Estimates, from a fitted model

# ML-estimated linear coefficient of thermal expansion [ppm/°C]
Mg0.85Cd0.15Cl2, 24
Co0.62Rh1.38 (Pm-3m, no. 221), 10
Li3HfAl2, 19
SmNdS2O9, 13
NaLu(WO4)2 (C2/c, no. 15), 10
Os3Ge, 7.3
MgAg0.95Sb0.95Bi0.05, 21
Zn2Te4Si (R-3, no. 148), 11